{"formula": "CeNI", "sg": "R-3m, #166", "xc": "ML-hybrid DFT (HSE06)", "double refraction": 0.342}
{"formula": "ZnSb2S4", "sg": "Fd-3m", "xc": "ML-hybrid DFT (HSE06)", "double refraction": 0.007}
{"formula": "MgCr2O6", "sg": "P21/c, #14", "xc": "ML-HSE06, of the electrons alone, at long wavelengths", "double refraction": 0.153}
{"formula": "Al3In2Ge5Bi5O25", "sg": "Pbam", "xc": "ML-HSE06, of the electrons alone, at long wavelengths", "double refraction": 0.044}